ML-DFT (r2SCAN) predicts that Sr3CaCr2O10 (strontium calcium chromium oxide) [#69] (remark: without LO-TO splitting) has a top optical phonon of 939 cm-1. ML-DFT (r2SCAN) gives F3HNa2O5STe [#14] (remark: without LO-TO splitting) a top optical phonon of 3062 cm-1.